Machine-learning estimates, not calculations

Crystal	Symmetry	Case	Functional	Remark	Result
hexagonal GaN	-	substitutional Cl impurity at the N site next to a substitutional C impurity at the Ga site	estimated HSE06	shallow levels aren't counted	(0/+) charge transition level above the VBM 3.06 eV
Y3Al5O12	Ia-3d	Ru migration by the interstitial mechanism, garnet, charge 0	ML-predicted HSE06	-	migration barrier 1.15 eV
wurtzite BeO	-	P interstitial migration, q = -1	ML-predicted r2SCAN	-	migration barrier 1.52 eV
Ga2O3	C2/m	Ni migration by the interstitial mechanism, β-phase, charge 0	surrogate r2SCAN	-	migration barrier 0.36 eV
Ge	Fd-3m	Si migration by the interstitial mechanism, diamond-cubic, charge -2	ML-estimated r2SCAN	-	migration barrier 0.68 eV
monoclinic ZrO2	-	Fe interstitial migration, q = +1	surrogate HSE06	-	migration barrier 2.74 eV
wurtzite ZnO	-	Be interstitial defect next to a substitutional Cu impurity at the Zn site	ML-HSE06	-	binding energy of the complex for Fermi level at the valence band maximum (positive means attraction) 0.18 eV
4H-SiC	P63mc	Co on C's site next to interstitial N	ML-estimated HSE06	shallow levels aren't counted	(2-/-) charge transition level above the VBM 2.77 eV
tetragonal SrTiO3	I4/mcm	Ga on Sr's site next to La on Sr's site	ML-HSE06	shallow levels aren't counted	(0/2+) charge transition level above the VBM 3.16 eV
zinc-blende GaP	-	As interstitial migration, q = -1	ML-predicted HSE06	-	migration barrier 0.92 eV
zinc-blende SiGe	-	substitutional Re impurity at the Ge site next to a substitutional B impurity at the Si site, an ordered alloy	ML-HSE06	-	binding energy of the complex for neutral defects (positive means attraction) 1.44 eV
monoclinic HfO2	-	substitutional La impurity at the Hf site next to a substitutional Fe impurity at the Hf site	ML-estimated HSE06	shallow levels aren't counted	(-/0) charge transition level above the VBM 0.95 eV
orthorhombic NiSi	-	diffusion of Si-site Mo via Si vacancies	ML-r2SCAN	-	migration barrier 1.73 eV
w-AlN	-	Ni interstitial defect next to a substitutional Si impurity at the Al site	ML-predicted HSE06	shallow levels aren't counted	(2+/3+) charge transition level above the VBM 0.44 eV
α-Al2O3	R-3c	substitutional Li impurity at the Al site next to a substitutional Ga impurity at the Al site	ML-HSE06	-	binding energy of the complex for (Ga_Al–Li_Al)[0] from Ga_Al[0] + Li_Al[0] (positive means attraction) 0.09 eV
cubic BAs	F-43m	substitutional Ta impurity at the B site next to a substitutional Mg impurity at the B site	estimated HSE06	-	binding energy of the complex for (Mg_B–Ta_B)[+] from Mg_B[-] + Ta_B[2+] (positive means attraction) 0.86 eV
ordered zinc-blende InGaAs2	-	diffusion of As-site F via As vacancies, q = +1	surrogate r2SCAN	-	migration barrier 2.39 eV
fcc Au	-	He interstitial migration	ML-r2SCAN	-	migration barrier 0.13 eV
HfZrO4	Pc	As migration by the interstitial mechanism, ordered ferroelectric, charge +3	estimated r2SCAN	-	migration barrier 2.1 eV
argutite (GeO2)	-	substitutional In impurity at the Ge site next to a substitutional Ga impurity at the O site	ML-predicted HSE06	-	binding energy of the complex for (Ga_O–In_Ge)[0] from Ga_O[+] + In_Ge[-] (positive means attraction) 0.75 eV
diamond cubic Si	-	Co interstitial defect next to substitutional As	surrogate HSE06	shallow levels aren't counted	(+/2+) charge transition level above the VBM 0.66 eV
zinc-blende GaAs	F-43m	C on As's site next to Ga on As's site	estimated HSE06	-	binding energy of the complex for (C_As–Ga_As)[3-] from C_As[-] + Ga_As[2-] (positive means attraction) -0.47 eV
cassiterite (SnO2)	-	substitutional Sr impurity at the Sn site next to a substitutional Be impurity at the Sn site	ML-predicted HSE06	-	binding energy of the complex for (Be_Sn–Sr_Sn)[2+] from Be_Sn[+] + Sr_Sn[+] (positive means attraction) 1.79 eV
beta-Si3N4	P63/m	Be on Si's site next to P on Si's site	ML-estimated HSE06	shallow levels aren't counted	(3-/-) charge transition level above the VBM 5.01 eV